compound; space group; case; functional; result
Ti2Mn9Al; P4/mmm, #123; -; ML-DFT-r2SCAN; Re εr at 633 nm wavelength 0.6
CsNaGe2As2; C2221, #20; -; ML-DFT-r2SCAN; effective mass of electrons along the crystallographic c axis 0.45 mₑ
Ba15SrYZn19; R3m, #160; -; ML-DFT-r2SCAN; CIELAB lightness L* 79.7
Rb2PdCl2Br4; I4/mmm, #139; T = 300 K; ML-r2SCAN+rVV10; lattice thermal conductivity along the c axis 0.51 W/m·K
CsK2CdH5; I4/mcm, #140; -; ML-DFT-r2SCAN; estimated direct band gap 3.44 eV
C10H24Cl2SiP2; C2/c, #15; -; ML-r2SCAN+rVV10 shifted to the HSE06 gap; α_direct at λ = 589 nm 0.0 per μm
BaAuF6; P-1, #2; T = 300 K; ML-r2SCAN+rVV10; median velocity of the phonons responsible for heat conduction 1.90 km/s
Sn3Mg9Zn2; Immm; -; ML-DFT-r2SCAN; CIELAB lightness L* 86.5
Na3MoO3N; Pmn21, #31; -; ML-DFT-r2SCAN; electron DOS effective mass 2.34 mₑ
ThPtTi; P-62m, #189; -; ML-DFT-r2SCAN; imaginary dielectric function ε2 (interband only) at 1 eV 47.2
ZrOCuSn; F-43m, #216; -; ML-DFT-r2SCAN; optical absorption per unit volume of a small spherical particle in water between 700 and 1350 nm 5.64 μm²/μm³
Ni3TiO5; P1, #1; -; ML-r2SCAN+U and HSE06; largest effective transverse piezoelectric coefficient of a clamped film 0.75 C/m2